Estimated by a model fitted to DFT

3C-SiC (F-43m), B on C's site next to Bi on Si's site
functional: ML-estimated HSE06
remark: shallow levels aren't counted
ε(+/0) − E_v: 0.27 eV

alpha-quartz silicon(IV) oxide (P3_221, #154), C_i-Ge_Si
functional: ML-HSE06
complex binding energy (Fermi energy at the valence band edge, isolated defects minus complex): 0.41 eV